{"compound": "Ba₂BiAlS₅", "space_group": "Cmc2₁", "method": "ML-r2SCAN+rVV10", "dE_g/dP [meV/GPa]": -20}
{"compound": "TlVPbBr₈", "space_group": "Pna2₁", "method": "ML-r2SCAN+U+rVV10", "estimated minimum direct band gap [eV]": 0.78}
{"compound": "Al(001)/CaMoO₄(001) (scheelite type) interface", "method": "ML-r2SCAN+rVV10", "remark": "this method failed a lab check", "work of adhesion Wad (at most 2γ_metal) [J m⁻²]": 0.83}
{"compound": "Nb₂GaC(0001) (P6₃/mmc) covered by InBi(001) (P4/nmm)", "method": "ML-r2SCAN+rVV10", "ΔΦ (InBi relative to Nb₂GaC) [eV]": -0.38}